Machine-learning estimates, not calculations

diamond (C), first-neighbour pair formed by the Ru-on-C substitution and substitutional Si on the C site by estimated HSE06 → defect-pair binding energy for Ru_C(+2) + Si_C(0) → Ru_C–Si_C(+2) -0.56 eV
theta-Al2O3 [C2/m], complex of F at an O site and substitutional Ti on the Al sublattice by ML-estimated HSE06 → binding energy with the Fermi level at the valence band's top -0.68 eV
zinc-blende ZnS [F-43m], interstitial H directly beside Nb substituting for Zn by ML-estimated HSE06 (remark: shallow levels aren't counted) → transition level for +2/0 relative to the VBM 1.49 eV
HfZrO4 [Pc], complex of one Ga atom in place of a host Zr atom and Li occupying one Zr site at nearest-neighbour separation, an ordered alloy by ML-predicted HSE06 → complex binding energy for total charge 0 1.14 eV
TiO2 [P42/mnm], iron migration by the interstitial mechanism, rutile, charge 0 by ML-estimated HSE06 → rate-limiting migration barrier 0.69 eV
monoclinic HfO2, first-neighbour pair formed by Nb at a site normally held by Hf and the Fe_Hf substitutional defect by ML-HSE06 (remark: shallow levels aren't counted) → ε(+2/+1) − E_V 0.5 eV
2H-AlN, substitutional Ga on the Al sublattice paired with P substituting for N by ML-predicted HSE06 → charge-neutral pair binding energy 0.18 eV
4H-SiC, V_Si-K_i pair by ML-predicted HSE06 → binding energy for v_Si(-3) + K_i(+1) → v_Si–K_i(-2) 3.38 eV
β-Si3N4, single Ge atom replacing Si as a nearest neighbour of the Ta-on-Si substitution by estimated HSE06 → pair binding energy at total charge 0 0.07 eV
zinc-blende SiGe, F_Si-Zr_Ge complex, an ordered alloy by estimated HSE06 (remark: shallow levels aren't counted) → transition level above valence band (0/-1) 0.67 eV
hexagonal La2O3, nearest-neighbor pair of a hydrogen interstitial and zinc replacing a lanthanum atom by surrogate HSE06 → pair binding energy for a Fermi level at the conduction band's bottom 0.01 eV
bulk 2H-WS2, nearest-neighbour pair of the F_S substitutional defect and N on the S sublattice by ML-predicted HSE06 → pair binding energy (F_S(0) + N_S(-1) → F_S–N_S(-1)) 0.34 eV